Y2ZnO4 [C2/m] was studied in ML-DFT (r2SCAN), where its effective mass of holes equals 2.4 m0.
triclinic Rh$_3$SmLa$_3$Rb$_3$F$_{24}$ [P$\bar{1}$] was studied in ML-DFT (r2SCAN), where its effective mass of holes equals 37 m0.
YAlS3 [Cm] was studied in ML-r²SCAN+rVV10, where its effective mass of holes equals 1.2 m0.
Ca4Ni3CoPt8O24 [P2] was studied in ML-r²SCAN+U, where its effective mass of holes equals 7 m0.
monoclinic Zr$_7$Hf$_8$BiO$_{32}$ [Cm] was studied in ML-DFT (r2SCAN), where its effective mass of holes equals 5 m0.
Within ML-r²SCAN+U, triclinic VZnSF$_5$ [P$\bar{1}$] is found to have an effective mass of holes of 5 m0.
triclinic C$_{10}$H$_{12}$P$_4$O$_2$SeZn [P$\bar{1}$] was studied in ML-r²SCAN+rVV10, where its effective mass of holes equals 6 m0.
orthorhombic CuGd$_2$KS$_4$ [Cmcm] was studied in ML-DFT (r2SCAN), where its effective mass of holes equals 1.2 m0.